Machine-learning estimates, not calculations

estimated HSE06 predicts that mobile interstitial Bi with charge +1 in SiGe (space group F-43m) (ordered zinc-blende) has an energy barrier for diffusion (excluding formation) of 1.52 eV.

ML-HSE06 predicts that Nb on Al's site next to interstitial C in alpha-Al2O3 (space group R-3c) (remark: shallow levels aren't counted) has a E(0/-1) − E_VBM of 5.32 eV.

ML-predicted r2SCAN predicts that vacancy-mediated I diffusion in Y2O3 (space group Ia-3) (bixbyite, on O's site, paired with a vacancy of O, charge +1) has a migration barrier of 2.96 eV.

ML-predicted HSE06 gives tin on the zinc site beside substitutional beryllium on the zinc sublattice in wurtzite ZnO a binding energy for all-neutral constituents of 0.2 eV.

surrogate DFT-HSE06 predicts that Bi on Si's site next to interstitial vanadium (V, which isn't a vacancy) in diamond cubic Si (space group Fd-3m) (remark: shallow levels aren't counted) has a transition level above valence band (+2/+1) of 0.57 eV.

surrogate HSE06 predicts that La on the Ga sublattice directly beside substitutional K on the Ga site in wurtzite GaN (remark: shallow levels aren't counted) has a ε(0/-1) referenced to the valence band edge of 1.22 eV.

ML-HSE06 gives the first-neighbour pair formed by O at an interstitial site and I occupying one O site in monoclinic ZrO2 (space group P21/c) (remark: shallow levels aren't counted) a transition level for -1/-3 relative to the VBM of 5.03 eV.

estimated r2SCAN gives interstitial N atoms in the +1 charge state in SiC (space group P63mc) (4H) a hopping barrier for long-range diffusion of 2.52 eV.

ML-HSE06 predicts that a nitrogen substitutional on phosphorus adjacent to a vanadium interstitial defect in zinc-blende indium(III) phosphide (space group F-43m, #216) has a binding energy E$_{b}$ for (N$_\text{P}$–vanadium$_\text{i}$)$^{3+}$ formed from N$_\text{P}^{0}$ + vanadium$_\text{i}^{3+}$ (energy released on pairing) of 0.26 eV.

ML-predicted HSE06 predicts that Cd on Si's site next to N on Si's site in orthorhombic Si2N2O (remark: shallow levels aren't counted) has a transition level for 0/-1 relative to the VBM of 1.57 eV.

estimated HSE06 gives the nearest-neighbour pair of La occupying one Zr site and a single Sc atom replacing Hf in Hf0.5Zr0.5O2 in hafnia's polar orthorhombic form, with Hf and Zr in alternate (001) planes a complex binding energy, La_Zr(0) + Sc_Hf(0) → La_Zr–Sc_Hf(0) of 0.98 eV.

surrogate r2SCAN gives Cd migration by the vacancy mechanism in BAs (space group F-43m) (zinc-blende, on B's site, paired with a vacancy of B, charge -2) a hopping barrier for long-range diffusion of 3.73 eV.

estimated HSE06 predicts that Sc on Ga's site next to Si on Ga's site in beta-Ga2O3 (space group C2/m) has a binding energy (positive if they attract) (between neutral defects) of 0.07 eV.

ML-predicted HSE06 predicts that a Li atom at an interstitial site beside an Al atom occupying a W site in 2H-WSe2 (space group P63/mmc) has a binding energy, neutral complex from neutral partners of 1.82 eV.

ML-HSE06 gives a complex of a F atom occupying a Sb site and a vacant Ga site in zinc-blende GaSb (space group F-43m) a binding energy, neutral complex from neutral partners of 2.14 eV.

ML-estimated HSE06 predicts that S migration by the vacancy mechanism in CaF2 (space group Fm-3m) (fluorite-type, on F's site, paired with a vacancy of F, charge -2) has a kinetic barrier to long-range diffusion of 3.45 eV.

ML-estimated HSE06 predicts that the I_O-Te_O pair in monoclinic HfO2 (space group P21/c) has a binding energy for I_O(-1) + Te_O(0) → I_O–Te_O(-1) of 1.07 eV.

surrogate r2SCAN gives interstitial As [0] in Si3N4 (β-phase) a migration barrier of 0.28 eV.

ML-HSE06 gives a Se_O substitution paired with a nickel interstitial in rutile TiO2 a fixed-charge binding energy (q = +7) of -0.23 eV.

ML-estimated r2SCAN gives mobile interstitial B carrying total charge +1 in rutile GeO2 a migration barrier of 1.5 eV.

ML-HSE06 predicts that the Ca-on-Sn substitution as a nearest neighbour of a single Cl interstitial in rutile SnO2 (remark: shallow levels aren't counted) has a +1/0 level, VBM-referenced of 0.64 eV.

estimated HSE06 gives substitutional Cl on the S sublattice next to Cl replacing a S atom in zinc-blende ZnS (remark: shallow levels aren't counted) a (+2/0) level measured from the valence band maximum of 3.22 eV.

ML-HSE06 predicts that the Al_Mo-C_S pair in 2H-MoS2 (space group P63/mmc) (remark: shallow levels aren't counted) has a transition level above valence band (-2/-3) of 1.26 eV.

ML-predicted r2SCAN predicts that vanadium interstitial migration in zincblende GaP (space group F-43m) (doubly positive) has a migration barrier of 1.46 eV.